According to ML-r²SCAN+rVV10 with HSE06 band edges, Bi2Te3(0001) [R-3m] covered by Ag3Sn(001) [Pmmn] (remark: this method failed a lab check) has a Schottky barrier to the valence band of 1.0 eV. According to ML-r²SCAN, Sc5BBi2Sb (space group #123) has an imaginary part of the interband dielectric function at 5 eV of 9. At the ML-r²SCAN+U shifted to the HSE06 gap level, Cs2H2NiF6 (space group #12) shows an energy at which direct absorption first reaches 10 per micrometre of 8.1 eV. At the ML-r²SCAN level, LaAu4Zn2 (space group #8) shows a binding energy per atom relative to free atoms (SOC included) of 3.6 eV per atom. According to ML-r²SCAN, Hf4SbMoC3Se (space group #46) has a longitudinal sound velocity vL of 5.2 km s⁻¹. According to ML-r²SCAN, CuGa2S4 (space group I-42m) has a cell volume per atom of 20 Å³/atom. According to ML-HSE, TaSbO4 (space group Cc) has an estimated band gap in the presence of spin-orbit coupling of 4.0 eV. At the ML-DD-r²SCANH with spin-orbit coupling level, Ra3Sr9Ti8O28 (space group #139) shows an Eg^dir − Eg (DD-r2SCANH) of 0.04 eV. According to ML-r²SCAN+rVV10, Sn2NiNbSe4 (space group #10) has a shear wave velocity of 2.0 km s⁻¹. At the ML-r²SCAN, against HSE06's band edges level, Cu on Al's site in Al4C2SeS (space group I-4) shows a min(ET − EV, EC − ET) for the deepest defect level of 1.0 eV. According to ML-r²SCAN+U, Sm2Mn4As2Se7O6 (space group P312) (remark: 4f moments left out) has a saturation magnetic polarisation Js of 0.00 T. At the ML-r²SCAN+rVV10 level, a NiAl(110) [Pm-3m]/PbTiO3(100) [P4mm] junction shows an interface dipole Δ of 1.1 eV.